# Machine-learning estimates for known or invented materials (not first-principles results)

- triclinic AlLu3Sr2S2O3F4 (No. 2): ML-r²SCAN+U (remark: without LO-TO splitting) ω_max(Γ) 703 1/cm
- monoclinic KGe3P3 (No. 12): ML-r²SCAN (remark: without LO-TO splitting) ω_max(Γ) 387 1/cm
- monoclinic NiLiAsO4 (No. 9): ML-r²SCAN+U (remark: without LO-TO splitting) ω_max(Γ) 857 1/cm
- orthorhombic LiRb2PO4 (No. 36): ML-r²SCAN (remark: without LO-TO splitting) ω_max(Γ) 1064 1/cm
- orthorhombic C12H14O4S (No. 22): ML-r²SCAN (remark: without LO-TO splitting) ω_max(Γ) 3155 1/cm
- orthorhombic Si4Te5Se3 (No. 59): ML-r²SCANh (remark: without LO-TO splitting) ω_max(Γ) 494 1/cm
- monoclinic TaHfScO6 (No. 8): ML-r²SCANh (remark: without LO-TO splitting) ω_max(Γ) 829 1/cm
- Na2OsF7 (P-1): ML-r²SCAN (remark: without LO-TO splitting) ω_max(Γ) 674 1/cm
- CaVP (Pnma): ML-r²SCAN (remark: without LO-TO splitting) ω_max(Γ) 359 1/cm
- AuZn2InSb8 (P21): ML-r²SCAN+rVV10 (remark: without LO-TO splitting) ω_max(Γ) 190 1/cm
- tetragonal AlNd2O3N (No. 107): ML-PBE0 (remark: without LO-TO splitting) ω_max(Γ) 727 1/cm
- tetragonal MgBO2F (No. 121): ML-r²SCAN0 (remark: without LO-TO splitting) ω_max(Γ) 1338 1/cm
- monoclinic Np2TlRb3S6 (No. 12): ML-r²SCAN+rVV10 (remark: without LO-TO splitting) ω_max(Γ) 288 1/cm
- tetragonal calcium metaborate (No. 133): ML-r²SCAN (remark: without LO-TO splitting) ω_max(Γ) 1352 1/cm
- triclinic SrCaFeP2O8 (No. 2): ML-r²SCAN+U (remark: without LO-TO splitting) ω_max(Γ) 1131 1/cm
- cubic AuPtMgY (No. 216): ML-r²SCAN (remark: without LO-TO splitting) ω_max(Γ) 200 1/cm
- monoclinic AlGa2FeN4 (No. 4): ML-r²SCAN (remark: without LO-TO splitting) ω_max(Γ) 736 1/cm
- orthorhombic BMoO4 (No. 65): ML-r²SCAN+U (remark: without LO-TO splitting) ω_max(Γ) 1026 1/cm
- trigonal CaBAsO5 (No. 144): ML-r²SCAN (remark: without LO-TO splitting) ω_max(Γ) 1120 1/cm
- tetragonal Sn4Ni8Hf7Sb4 (No. 119): ML-r²SCANh (remark: without LO-TO splitting) ω_max(Γ) 254 1/cm
- cubic Cu3SrSi4O12 (No. 204): ML-r²SCAN+U (remark: without LO-TO splitting) ω_max(Γ) 808 1/cm
- Sr2MgBe(CN2)4 (Cmc21): ML-r²SCANh (remark: without LO-TO splitting) ω_max(Γ) 2234 1/cm
- CsTlCdTe3 (Cc): ML-r²SCAN (remark: without LO-TO splitting) ω_max(Γ) 162 1/cm
- tetragonal Mn2Y2O3Se2 (No. 139): ML-r²SCAN (remark: without LO-TO splitting) ω_max(Γ) 528 1/cm